# Predictions of a model fitted to DFT for real and hypothetical materials (not first-principles results)

When MoSiF<sub>3</sub> in No. 143 is calculated with ML-r2SCAN+U and HSE06, the ε<sub>s</sub> is 5.9. When BaGa<sub>2</sub>Te<sub>4</sub> in No. 66 is calculated with ML-r2SCAN and r2SCAN+rVV10, the ε<sub>s</sub> is 11. We ran ML-r2SCAN on Li6SnWTe8 in F-43m and found that its ε<sub>s</sub> is 8. We ran ML-r2SCAN on ordered MgSn<sub>0.5</sub>Ge<sub>0.5</sub>P<sub>2</sub> in No. 7 and found that its ε<sub>s</sub> is 11. When ScCN<sub>2</sub> in No. 166 is calculated with ML-r2SCAN, the ε<sub>s</sub> is 14. We ran ML-r2SCAN+rVV10 on CaMgS<sub>2</sub> in No. 227 and found that its ε<sub>s</sub> is 13. We ran ML-r2SCAN and r2SCAN+rVV10 on Cs2MgF4 in I4/mmm and found that its ε<sub>s</sub> is 6.5. We ran ML-r2SCAN and r2SCAN+rVV10 on PaMn2Tl3Te3S3 in Cmcm and found that its ε<sub>s</sub> is 25.